Estimated by a model fitted to DFT

| formula | case | functional | remark | E(+2/0) - E_VBM [eV] |
|---|---|---|---|---|
| hexagonal lanthana | C_O-Na_La complex | estimated HSE06 | shallow levels aren't counted | 3.34 |